Predictions of a model fitted to DFT for possibly hypothetical materials

ML-r2SCAN+rVV10 run on amorphous As64Mg23Y13 oxide (remark: a learned potential made the glass) finished: density = 4.30 g/cm3
ML-r2SCAN run on amorphous Fe43Nb32B16W9 (remark: a learned potential made the glass) finished: density = 9.01 g/cm3
ML-r2SCAN+rVV10 run on amorphous Bi82Ti18 oxide (remark: a learned potential made the glass) finished: density = 7.90 g/cm3
ML-r2SCAN+rVV10 run on amorphous Si91Na9 oxide (remark: a learned potential made the glass) finished: density = 2.25 g/cm3
ML-r2SCAN run on amorphous P50B38Zr12 (remark: a learned potential made the glass) finished: density = 4.15 g/cm3
ML-r2SCAN+rVV10 run on SiTiAlON glass (17.6 at.% Si, 10.2 at.% Ti, 7.4 at.% Al, 61.7 at.% O and 3.2 at.% N) (remark: a learned potential made the glass) finished: density = 2.80 g/cm3
ML-r2SCAN+rVV10 run on barium silicon titanium zirconium oxide glass (Ba0.44Si0.31Ti0.15Zr0.1O1.56) (remark: a learned potential made the glass) finished: density = 4.40 g/cm3
ML-r2SCAN+rVV10 run on Se-Mg-Ta glass (21 at.% Mg and 15 at.% Ta, balance Se) (remark: a learned potential made the glass) finished: density = 5.54 g/cm3
ML-r2SCAN run on Si-Fe-Zr glass (15 at.% Fe and 13 at.% Zr, balance Si) (remark: a learned potential made the glass) finished: density = 4.78 g/cm3
ML-r2SCAN+rVV10 run on amorphous Ta51Y49 oxide (remark: a learned potential made the glass) finished: density = 6.94 g/cm3
ML-r2SCAN+rVV10 run on lanthanum hafnium zirconium oxide glass (La0.38Hf0.37Zr0.25O1.81) (remark: a learned potential made the glass) finished: density = 7.15 g/cm3
ML-r2SCAN+rVV10 run on Te-Sn-O glass (cation ratio Te:Sn = 73:27) (remark: a learned potential made the glass) finished: density = 5.70 g/cm3